Every entry in this file is a machine-learned estimate of what the listed functional would return, not a calculated or measured result. Some random noise has been added.

Entry for the PdSn3/Si(110) heterointerface hosting substitutional Sn (remark: an idealized interface): ML-estimated r2SCAN interfacial segregation energy = -0.4 eV.
With the ML-estimated HSE06 functional, the defect binding energy (pair and separate parts all uncharged, positive means bound) for Sr substituting for Ge with Au at a site normally held by Si as its nearest neighbour in SiGe (F-43m) works out to 1.6 eV.
Note on the Mo_W substitutional defect next to P occupying one S site in bulk 2H-WS2: binding energy (energy released when two neutral defects form a neutral pair) with ML-estimated HSE06 is about 0.9 eV.
For Ge on the C sublattice with one Cl atom in an interstitial position as its nearest neighbour in diamond, the defect binding energy (pair and separate parts all uncharged, positive means bound) expected from ML-estimated HSE06 is 1.8 eV.
At the ML-estimated r2SCAN+rVV10 level, the relaxed separation work (lower of the values for leaving the impurity on the film or on the substrate) for Ag(001) in contact with corundum-type In2O3(0001) across an interface containing Si at a dose of 9.6e14 cm^-2 (remark: this method failed a lab check: a work of adhesion's change between two substrates) is 1.2 J/m2.
